The numbers that follow are not calculations or measurements: all are machine-learned estimates of what the specified method would give. Some random noise has been added.

This section concerns the TiAl(101)/Ta2C(01-12) (anti-CdI2 structure) boundary decorated with an amount of S equivalent to 0.25 ML (remark: not checked against measurements), whose relaxed separation energy per unit area in ML-predicted r2SCAN is 2.3 J/m2.
Based on ML-predicted r2SCAN+rVV10, the relaxed work of adhesion for the Ag(111)-on-sinoite-type Si2N2O(010) interface carrying 3/4 ML of O (remark: this method failed its lab check) is estimated at 2.0 J/m².
Next is the interface between Na(110) and B-ended aluminium diboride-type TiB2(0001) containing N impurities at 1.4e15 cm⁻² (remark: this method has passed no lab check, and failed one on pairs that react), where ML-predicted r2SCAN+rVV10 puts the relaxed work of separation (cost per unit area of detaching the film, with the impurity on the more favourable face) at 1.9 J/m2.
Result for Pt3Sn(111) in contact with V-ended VB2(0001) (aluminium diboride structure) across an interface containing B impurities at 6.0e14 cm⁻² (remark: this method has passed no lab check, and failed one on pairs that react), ML-predicted r2SCAN+rVV10 level, relaxed separation work (lower of the values for leaving the impurity on the film or on the substrate): 4.68 J/m2.
System: Pb(001) in contact with Si-ended A15-type Mo3Si(110) across an interface containing 1.62 ML of Cl (remark: this method has passed no lab check, and failed one on pairs that react); functional: ML-predicted r2SCAN+rVV10; separation energy per unit area (after relaxation, impurity kept on the side that minimizes the energy): about 1.4 J/m2.
If you need the relaxed separation work for Os(0001) deposited over 4.2 atoms of P per square nanometre on Pt-ended delafossite-type PtCoO2(0001) (remark: this method has passed no lab check, and failed one on pairs that react), ML-predicted r2SCAN+rVV10 gives 4.3 J/m².
For Pd(001) on TiN(001) (rock salt structure) with 8.4e14 Ti atoms per square centimetre trapped beneath the film (remark: this method has passed no lab check, and failed one on pairs that react), the relaxed work of separation (impurity left on the energetically preferred surface) expected from ML-predicted r2SCAN+rVV10 is about 3.51 J/m².
For a layer of Os(0001) on a substrate of δ-MoN-type MoN(0001) with Cl at an areal density of 11.7 nm^-2 sandwiched between them (remark: not checked against measurements), the ML-predicted r2SCAN separation energy per unit area (after relaxation, impurity kept on the side that minimizes the energy) is about 1.5 J/m².
